Machine-learning estimates, not calculations

* NiSi2 (110) covered by RuB2 (001): ML-r2SCAN+rVV10 work of separation 3.1 J m⁻²
* Au(111) on RhSi(110) (FeSi structure): ML-r2SCAN+rVV10 (remark: this method has passed no lab check, and failed one on pairs that react) work of separation 2.5 J m⁻²
* BaMoO4 (101) covered by CoF2 (101): ML-r2SCAN+rVV10 work of separation 0.7 J m⁻²
* ZnCl2 (010) covered by Hf3AlN (010): ML-r2SCAN+rVV10 (remark: this method failed a lab check: work of separation) work of separation 2.1 J m⁻²
* AgTcO4 (101) covered by Ta2Se3 (10-1): ML-r2SCAN+rVV10 (remark: this method failed a lab check: work of separation) work of separation 0.6 J m⁻²
* InBi (001) covered by V3Sb (111): ML-r2SCAN+rVV10 work of separation 2.3 J m⁻²
* TaAs (101) covered by LaPd3 (100): ML-r2SCAN+rVV10 work of separation 3.2 J m⁻²
* Ti3AlC (100) covered by Mo2N (001): ML-r2SCAN+rVV10 work of separation 5.1 J m⁻²
* Ir (001)/Mo-terminated SrMoO3 (001): ML-r2SCAN+rVV10 (remark: this method has passed no lab check, and failed one on pairs that react) work of separation 3.2 J m⁻²
* bcc W (110) covered by Ta3Al2C (100): ML-r2SCAN+rVV10 work of separation 4.9 J m⁻²
* ZrTe3 (001) covered by TaNi2 (001): ML-r2SCAN+rVV10 work of separation 1.7 J m⁻²
* Sr2NI (0001) covered by YZn (100): ML-r2SCAN+rVV10 (remark: this method failed a lab check: work of separation) work of separation 0.6 J m⁻²
* Nb (110) covered by Mo5Ge3 (101): ML-r2SCAN+rVV10 work of separation 4.3 J m⁻²
* HoTe (100) covered by YPt2 (100): ML-r2SCAN+rVV10 work of separation 2 J m⁻²
* CuAl2 (110) covered by YCu5 (11-21): ML-r2SCAN+rVV10 work of separation 2.9 J m⁻²
* Ag2SO4 (001) covered by CsAgO (101): ML-r2SCAN+rVV10 work of separation 0.5 J m⁻²
* TiRu (110) covered by MgB2 (10-11): ML-r2SCAN+rVV10 work of separation 4.1 J m⁻²
* SrF2 (110) covered by AgCoO2 (10-10): ML-r2SCAN+rVV10 work of separation 0.6 J m⁻²
* AuSn (10-11) covered by hexagonal NbN (10-10): ML-r2SCAN+rVV10 work of separation 1.3 J m⁻²
* Ti2AlC (0001) covered by Ir (100): ML-r2SCAN+rVV10 work of separation 7 J m⁻²
* Os(0001) on Ca-ended CaZrO3(010) (orthorhombic perovskite structure): ML-r2SCAN+rVV10 (remark: this method failed a lab check: a work of adhesion's change between two substrates) work of separation 1.3 J m⁻²
* IrAs3 (110) covered by TeO2 (110): ML-r2SCAN+rVV10 work of separation 1.1 J m⁻²
* As2Se3 (010) covered by BaSnO3 (110): ML-r2SCAN+rVV10 work of separation 0.7 J m⁻²
* LaSeF (10-14) covered by TiAlN2 (001) [rock salt (100)]: ML-r2SCAN+rVV10 (remark: this method failed a lab check: work of separation) work of separation 1.2 J m⁻²